Estimated by a model fitted to DFT

Formula & Functional & Remark & W$_{sep}$ [J/m2] \\
\hline
tetragonal TaO$_{2}$ (100)/tetragonal Ti$_{3}$Ge (110) interface & surrogate r2SCAN+rVV10 & - & 2.2 \\
ε-Cu$_{15}$Si$_{4}$ (110)/tetragonal CoPt (001) interface & surrogate r2SCAN+rVV10 & - & 4.1 \\
cubic HfO$_{2}$ (111)/cubic GaN (111)B interface & surrogate r2SCAN+rVV10 & - & 3.1 \\
Pm-3m FeNi3(100) on Fd-3m Si(100) & surrogate r2SCAN+rVV10 & this method failed a lab check: work of separation & 3.6 \\
P-31c Ti3O(0001) on P-3m1 Ta2C(0001) & surrogate r2SCAN+rVV10 & - & 5.2 \\
Pb(001) on V-ended V3Si(001) (A15 structure) & surrogate r2SCAN+rVV10 & this method has passed no lab check, and failed one on pairs that react & 2 \\
orthorhombic Cu$_{2}$SnTe$_{3}$ (010)/hexagonal NbSi$_{2}$ (0001) interface & surrogate r2SCAN+rVV10 & - & 1.6 \\
C49 ZrSi$_{2}$ (010)/trigonal TiSe$_{2}$ (0001) interface & surrogate r2SCAN+rVV10 & - & 1.9 \\
rhombohedral Ni$_{3}$S$_{2}$ (10-11)/tetragonal BaTiO$_{3}$ (110) interface & surrogate r2SCAN+rVV10 & this method failed a lab check: work of separation & 1.1 \\
zinc-blende BeTe (110)/rhombohedral CaGa$_{2}$As$_{2}$ (11-20) interface & surrogate r2SCAN+rVV10 & - & 0.4 \\
Pm-3m ZrRu(100) on Pbcn BiVO4(010) & surrogate r2SCAN+rVV10 & this method failed a lab check: work of separation & 3.4 \\
P-6m2 MoP(0001) on Fd-3m Si(111) & surrogate r2SCAN+rVV10 & this method failed a lab check: work of separation & 4.3 \\
trigonal SnSe$_{2}$ (0001)/scheelite-type CaZnF$_{4}$ (112) interface & surrogate r2SCAN+rVV10 & - & 0.3 \\
Cmcm Hf3AlN(001) on Im-3m V(100) & surrogate r2SCAN+rVV10 & - & 3.8 \\
rhombohedral Ni$_{3}$S$_{2}$ (10-11)/monoclinic As$_{2}$Te$_{3}$ (100) interface & surrogate r2SCAN+rVV10 & this method failed a lab check: work of separation & 0.5 \\
cubic ZrB$_{12}$ (111)/cubic ZrMo$_{2}$ (111) interface & surrogate r2SCAN+rVV10 & - & 7.5 \\
Fm-3m Ba2MgWO6(100) on Pm-3m CsAu(110) & surrogate r2SCAN+rVV10 & - & 0.7 \\
fcc Cu (111)/rhombohedral Bi$_{2}$Se$_{3}$ (0001) interface & surrogate r2SCAN+rVV10 & this method failed a lab check: work of separation & 1 \\
Y (0001)/Ta-terminated Ta$_{2}$N (0001) & surrogate r2SCAN+rVV10 & this method has passed no lab check, and failed one on pairs that react & 3.6 \\
CoAl (110)/rutile-structured SiO$_{2}$ (110) & surrogate r2SCAN+rVV10 & this method failed a lab check: a work of adhesion's change between two substrates & 1.1 \\
hexagonal Pm (0001)/rhombohedral Y$_{2}$C (0001) interface & surrogate r2SCAN+rVV10 & - & 2 \\
Fd-3m ZnAl2O4(110) on R-3m NaErS2(10-14) & surrogate r2SCAN+rVV10 & - & 1 \\
Zn (0001)/PdCoO$_{2}$ (01−12) & surrogate r2SCAN+rVV10 & this method has passed no lab check, and failed one on pairs that react & 1.4 \\
P4/mmm MnAl(001) on Fm-3m SnF3(100) & surrogate r2SCAN+rVV10 & this method failed a lab check: work of separation & 1.4 \\